La4Ti3O12(0001) [R-3]/MgF2(101) [P4_2/mnm]
functional: ML-r2SCAN+rVV10 with HSE06 band edges
VBM of La4Ti3O12 relative to MgF2: 3.2 eV